Estimated by a model fitted to DFT

formula	method	remark	ideal work of separation [J/m²]
V3Si(111) [Pm-3n] deposited on InGaO3(0001) [P6_3/mmc]	ML-estimated r2SCAN+rVV10	this method failed a lab check: work of separation	2.81
MoP2(010) [Cmc2_1] deposited on Mo3Ga(100) [Pm-3n]	ML-estimated r2SCAN+rVV10	-	3.45
Li3TaO4(001) [C2/c] deposited on PrOBr(001) [P4/nmm]	ML-estimated r2SCAN+rVV10	-	0.41
Cu3VSe4(110) [P-43m] deposited on CuInS2(110) [I-42d]	ML-estimated r2SCAN+rVV10	-	0.75